compound, symmetry, system, functional, remark, result
Li3Ti16In6Pt27, P4/mmm, -, ML-r2SCAN, -, heat of formation -0.9 eV/atom
Au5PtPd6, No. 65, (131) facet, ML-r2SCAN, -, γ_surf 1.4 J/m^2
film of Co2MnSi (110) (Fm-3m) on yttrium scandate (100) (Pnma), -, -, ML-r2SCAN+rVV10, this method failed a lab check, work of interfacial separation 1.6 J/m^2
strontium stannate/lanthanum scandate heterostructure grown on Ba0.5Sr0.5ZrO3(001), -, -, an ML model of a dielectric-dependent hybrid with spin–orbit coupling, this method failed a lab check, conduction band lineup (LaScO3 measured from SrSnO3) 2.6 eV